Learned estimates of DFT results for possibly hypothetical materials.

Crystal & Space group & Functional & Result \\
\hline
6H-perovskite Ba4Sb2O9 & P63/mmc, #194 & ML-r²SCAN shifted to the HSE06 gap & direct absorption edge (α = 1 μm⁻¹) 5.05 eV \\
Nb3Zn6Ga12Co7Ru2Au8 & R3m & ML-r2SCAN & tensile modulus 134 GPa \\
PdCa2Zn4 & I4/mmm, #139 & ML-r2SCAN & σ_abs/V for a small spherical nanoparticle in water at λ = 700–1350 nm 4.77 μm²/μm³ \\
TiRe24Ni7 & P4/nbm & ML-r2SCAN & ε1 at 633 nm -1.5 \\